Neural-network predictions for materials that may not exist

Calculations on two-layer TaS2Cl2 with ML-r²SCAN+rVV10 (remark: this method failed a lab check) yield a work of separation of 0.228 J/m².

Calculations on bilayer CuSb2O3Cl2 with ML-r²SCAN+rVV10 (remark: this method failed a lab check) yield a work of separation of 0.288 J/m².

With ML-r²SCAN+rVV10, we obtain for two-layer VI2 (remark: this method failed a lab check) a work of separation of 0.206 J/m².

Calculations on two-layer SbBr3 with ML-r²SCAN+rVV10 (remark: this method failed a lab check) yield a work of separation of 0.188 J/m².

Calculations on bilayer CrSe with ML-r²SCAN+rVV10 (remark: this method failed a lab check) yield a work of separation of 0.410 J/m².

Calculations on two-layer VTi2Se2 with ML-r²SCAN+rVV10 (remark: this method failed a lab check) yield a work of separation of 0.428 J/m².

With ML-r²SCAN+rVV10, we obtain for two-layer Ta2MoS6 (remark: this method failed a lab check) a work of separation of 0.368 J/m².

With ML-r²SCAN+rVV10, we obtain for two-layer TaSe2I2 (remark: this method failed a lab check) a work of separation of 0.233 J/m².

With ML-r²SCAN+rVV10, we obtain for two-layer BiPSe3 (remark: this method failed a lab check) a work of separation of 0.273 J/m².

Calculations on two-layer V2Se with ML-r²SCAN+rVV10 (remark: this method failed a lab check) yield a work of separation of 0.489 J/m².

Calculations on two-layer NaW2O2Cl6 with ML-r²SCAN+rVV10 (remark: this method failed a lab check) yield a work of separation of 0.236 J/m².

With ML-r²SCAN+rVV10, we obtain for two-layer Sb2TeSe2 (remark: this method failed a lab check) a work of separation of 0.311 J/m².